Machine-learning estimates, not calculations

cubic GaAs, Mg_Ga-Na_i complex by estimated HSE06 -> binding energy (attraction positive) for Mg_Ga(-1) + Na_i(+1) → Mg_Ga–Na_i(0) 0.39 eV
bixbyite In2O3, complex of the Cu_i defect and Re at a site normally held by In at nearest-neighbour separation by ML-HSE06 -> binding energy of the +3 complex -0.38 eV
InGaZnO4 (space group P2/m), Fe on In's site next to interstitial Li, an ordered alloy by estimated HSE06 -> binding energy when E_F lies at the conduction band's bottom 0.67 eV
4H-SiC (space group P63mc), H substituting for Si adjacent to substitutional Be on the Si site by estimated HSE06 -> E_B (neutral) 1.05 eV